{"formula": "cubic CaF2(110) on top of cubic SiC2N4(100), fit 2", "xc": "ML-r2SCAN+rVV10", "remark": "this method failed a lab check", "work of separation per unit area [J/m²]": 0.69}
{"formula": "cubic HfN(100) on top of monoclinic Al2O3(100)", "xc": "ML-r2SCAN+rVV10", "remark": "this method failed a lab check", "work of separation per unit area [J/m²]": 1.07}
{"formula": "cubic Ca3PN(100) on top of trigonal SnS2(0001)", "xc": "ML-r2SCAN+rVV10", "remark": "this method failed a lab check", "work of separation per unit area [J/m²]": 1.05}
{"formula": "tetragonal BaHI(001) on top of tetragonal AlGaAs2(100) [zincblende (110)], fit 3", "xc": "ML-r2SCAN+rVV10", "remark": "this method failed a lab check", "work of separation per unit area [J/m²]": 0.21}